{"formula": "orthorhombic Ra2 Sn1", "sg": "Pnma", "case": "interstitial Sn", "xc": "ML-HSE06", "remark": "further charges may be stable", "charge-state transition level (1+/0) referenced to the VBM [eV]": 0.2}
{"formula": "Ba2YTaS6", "sg": "R-3m", "xc": "ML-r2SCAN+rVV10", "incompressibility [GPa]": 63}
{"formula": "I41md NbAs(001) on P63/mmc YCuO2(11-22)", "xc": "ML-r2SCAN+rVV10 with HSE06 band edges", "remark": "this method failed a lab check", "n-type Schottky barrier height [eV]": 1.6}
{"formula": "monoclinic Mg1 Pa1 Ru2 Y1", "sg": "C2/c", "xc": "ML-r2SCAN", "E_form [eV atom⁻¹]": -0.4}
{"formula": "PdTe2 contact to monolayer BiOI", "xc": "ML-r2SCAN+rVV10 with HSE06 band edges", "remark": "this method failed a lab check", "n-type Schottky barrier height [eV]": -0.1}
{"formula": "In(001) contact to monolayer ZrSe3", "xc": "ML-r2SCAN+rVV10 with HSE06 band edges", "remark": "this method failed a lab check", "n-type Schottky barrier height [eV]": 0.4}
{"formula": "P63/mmc PdTe(10-10) on P-3m1 PtSe2(0001)", "xc": "ML-r2SCAN+rVV10", "remark": "this method failed a lab check", "interface separation energy [J/m^2]": 0.3}
{"formula": "hexagonal Co1 Mg6 N8 Nb1 Zr1", "sg": "P63/mcm", "xc": "ML-r2SCAN", "electron band mass [m_0]": 1.1}
{"formula": "InGeSiAs", "sg": "I212121", "case": "Ge on In's site", "xc": "ML-r2SCAN with HSE06 band edges", "remark": "further charges may be stable", "charge-state transition level (1+/0) referenced to the VBM [eV]": 0.9}
{"formula": "monoclinic rubidium lithium molybdate (RbLiMoO4)", "sg": "Cc", "case": "La substituting for Li", "xc": "ML-r2SCAN with HSE06 band edges", "remark": "further charges may be stable", "charge-state transition level (0/1−) referenced to the VBM [eV]": 5.7}
{"formula": "GaSb/AlAs1−xSbx (x = 0.8125) heterojunction (substrate: In0.875Al0.125As(001))", "xc": "ML-HSE06 with spin–orbit coupling", "remark": "this method failed a lab check", "ΔEc (AlAs0.1875Sb0.8125 relative to GaSb) [eV]": 0.2}
{"formula": "tetragonal Hg4 In2 Mn1 Te8", "sg": "I-4m2", "xc": "ML-HSE06", "predicted band gap [eV]": 1.0}